amorphous Si72Ti28 oxide | ML-r2SCAN (remark: a learned potential made the glass) | predicted Eg including tail states 3.57 eV
a-Se56Sb32Si12 | ML-r2SCAN+D3 (remark: a learned potential made the glass) | predicted electronic band gap ignoring tail states 1.62 eV
amorphous Si52Ta27Y21 oxynitride with 26% N | ML-r2SCAN (remark: a learned potential made the glass) | predicted Eg including tail states 2.92 eV
a-Si0.86Ti0.08Al0.06O1.43N0.36 | ML-HSE06 (remark: a learned potential made the glass) | predicted Eg including tail states 3.49 eV